These notes report only estimates from a machine-learned model of what the named methods would give, not calculations or measurements. Some random noise has been added.

Turning to the Sc-Cl pair (Scᵢ–Clᵢ) in 2H-MoS₂, the ML-estimated HSE06 hybrid DFT binding energy (positive if they attract) (between neutral defects) amounts to 2.1 eV.
At the ML-estimated HSE06 hybrid DFT level, the binding energy (positive if they attract) (between neutral defects) for interstitial Fe next to interstitial Pd in MgO (Fm-3m) is about 2.9 eV.
The ML-estimated r2SCAN meta-GGA data give the relaxed work of adhesion for the Au(111)-on-TiSi2(001) (C49 type) interface carrying hydrogen at 6.7 atoms per nm² (remark: not checked against measurements) as 1.4 J/m^2.
Modelling the LaZn5 (relaxed from COD 2233312)/Ge(001) heterointerface hosting beryllium at a site normally held by Ge (remark: an idealized interface) with ML-estimated r2SCAN meta-GGA, one finds that the segregation energy is -1.1 eV.
The ML-estimated HSE06 hybrid DFT number for the stepwise interstitial binding energy of one tantalum atom in an interstitial position trapped by a complex of one vacancy and one Sn on adjoining lattice sites in germanium (Ge) (remark: all defects neutral) is about 3.0 eV.
Going by ML-estimated HSE06 hybrid DFT, the association energy (positive means attraction) for neutral defects for a complex of a Cd-for-Ge substitution and a Ca-for-Si substitution in zinc-blende GeSi (alloy in an ordered configuration) should be 1.51 eV.
For diamond cubic Si (Fd-3m) containing the tungsten interstitial attached to the Mg4V complex (remark: all defects neutral), the interstitial trapping energy at the ML-estimated HSE06 hybrid DFT level of theory is about 2.3 eV.
The ML-estimated HSE06 hybrid DFT binding energy (positive if they attract) (between neutral defects) for a pair made of the Zr interstitial and O-site Sb in alpha-quartz SiO2 is 4.4 eV.
